{"formula": "InNd2Sb3", "sg": "Pmn21", "case": "(010) surface", "xc": "an ML model of the study of adsorption in HSE06 (starting from r2SCAN's structures)", "energy of adsorption of COOH from the Heyd–Scuseria–Ernzerhof (HSE06) functional [eV]": -0.88}